Machine-learning estimates, not calculations

## α-quartz SiO2 (space group P3221), interstitial K next to interstitial Li
ML-estimated hybrid DFT (HSE06) results
remark: shallow levels aren't counted
(0/2+) charge transition level above the VBM: 5.03 eV